Estimates, from a fitted model

ML-estimated work function [electron volts]
Ca0.62Eu0.38B6 | 3.27
BiClSe | 5.16
Te0.95Se0.05 [#152] | 4.97
Ru0.4Os0.6 | 5.25
InS2 | 4.78
Nb0.98Ga0.02 | 4.31
ZnTePdO4 | 5.57
BiScTeSe2 | 5.12